Estimated by a model fitted to DFT

Compound; System; Method; Remark; Trap depth E_c − E_t (+/-) [eV]
AlN; germanium substituting for aluminum neighboring lutetium substituting for aluminum; ML-estimated HSE06; shallow levels aren't counted; 1.03